monoclinic Al31As16SbS16 (space group P2, no. 3) by ML-r²SCANh => formation energy -0.81 eV per atom
FeAl (space group Pnma), (102) surface by ML-r2SCAN => surface energy 1.79 J/m²
amorphous 42.8SrO-41.6SiO2-15.6Al2O3 (mol%) by ML-HSE06 (remark: a learned potential made the glass) => predicted gap with tail states 5.27 eV
orthorhombic Ba-Co-Zn compound BaCo2Zn3 (space group Cmcm, no. 63) by ML-r2SCAN => phonon-limited resistivity at 300 K 72 μΩ cm
hexagonal perovskite Ba5Nb4O15, barium diffusion via vacancies, ion charge: 2, path: the easiest by ML-r²SCAN on a learned potential's paths => migration barrier 1.05 eV
triclinic Ca2V2O7(001) on a trigonal HfS2(0001) substrate by ML-r²SCAN+rVV10 (remark: this method failed a lab check) => work of separation 0.29 J/m²
Li2TiTe3 (space group C2/m) by ML-r2SCAN => shear modulus 21.3 GPa
SrZrO3/KTaO3 on a (001) Ba0.5Pb0.5TiO3 substrate by an ML model of a dielectric-dependent hybrid + spin-orbit coupling (remark: this method failed a lab check) => hole barrier from the first layer into the second -0.21 eV
Ca2Nd2O5 (space group R-3m) by ML-HSE06 (remark: 4f levels left out) => predicted band gap 5.05 eV
amorphous Ta0.58Si0.24Y0.18O1.1N0.733 by ML-r2SCAN (remark: a learned potential made the glass) => formation energy -2.25 eV/atom
Sc(0001) coating on K-terminated KMgF3(001) by ML-r²SCAN+rVV10 (remark: this method failed a lab check) => work of separation 0.49 J/m²
tetragonal sodium copper germanide (NaCuGe) (space group P4/nmm, no. 129), (0 0 1) face by ML-r2SCAN => work function 2.29 eV
Ti2AlC/H-terminated diamond(110) interface by ML-r2SCAN => interface energy 0.80 J/m²
orthorhombic GeSi2 (space group Imma, no. 74), iron-for-silicon substitution (Fe(Si)) by ML-r²SCAN with HSE06 band edges (remark: further charges may be stable) => transition level above valence band (0/-1) 0.64 eV
tetragonal Mg6Zn2Ni14Te3As9 (space group P4/mmm, no. 123) by ML-r2SCAN => shear modulus 40.3 GPa
hexagonal Tl2SeS2 (space group P6_1, no. 169) by ML-r²SCAN and r²SCAN+rVV10 => static dielectric constant 17.9
Ru7PdSi8 (space group P-1), (-111) surface by ML-r2SCAN => adsorption energy of CH3 by r2SCAN 0.28 eV
N dissolved in Al at 900 K by ML-r2SCAN => free energy of segregation to grain boundaries -0.31 eV
amorphous 79SiO2-16MgO-5TiO2 (mol%) by an ML model of a learned potential => density 2.29 g/cm³
triclinic sodium yttrium neptunium sulfide (Na3Y3NpS8) (space group P-1, no. 2) by ML-r2SCAN => electronic permittivity by r2SCAN 4.83
Cs2SrCeO4 (space group P2/m) by ML-r2SCAN => electron effective mass 16.7 electron masses
monoclinic Ba-Sr-Pd compound BaSr3Pd4(1 0 1) surface (space group Pm, no. 6) by ML-r2SCAN => surface energy 0.62 J/m²
amorphous Ga22Ge7Se71 by ML-r2SCAN (remark: a learned potential made the glass) => static dielectric constant 10.7
ZnS0.25Se0.25Te0.5/GaSb0.8125As0.1875 on a (001) GaSb substrate by ML-HSE06 + spin-orbit coupling (remark: this method failed a lab check) => hole barrier from the first layer into the second -0.86 eV
amorphous Ti57N26Mo17 by ML-r2SCAN (remark: a learned potential made the glass) => formation energy -0.78 eV/atom
amorphous Al61Hf22Zr17 oxide by ML-r2SCAN (remark: a learned potential made the glass) => static dielectric constant 13.5
β-Al0.5In0.25Ga1.25O3/β-Al1.25In0.5Ga0.25O3 on β-Al0.75In0.5Ga0.75O3(010) by an ML model of a dielectric-dependent hybrid + spin-orbit coupling (remark: this method failed a lab check) => electron barrier from the first layer into the second 0.21 eV
hexagonal hafnium silver nitride (Hf2AgN) (space group P6_3/mmc, no. 194) by ML-PBEsol + spin-orbit coupling => phonon-limited resistivity at 300 K 32.7 μΩ cm
triclinic Sr3As4O9(1 0 1) surface (space group P-1, no. 2) by ML-r2SCAN => surface energy 0.35 J/m²
orthorhombic Ba2GeTe4 (space group Pnma, no. 62) by ML-r²SCAN+rVV10 => bulk modulus 26.4 GPa
orthorhombic SbAs3S6 (space group Cmc2_1, no. 36) by ML-r2SCAN => electronic permittivity by r2SCAN 7.97
orthorhombic Sr-Ir-Sn compound SrIrSn2 (space group Cmcm, no. 63) by ML-r2SCAN => bulk modulus 71 GPa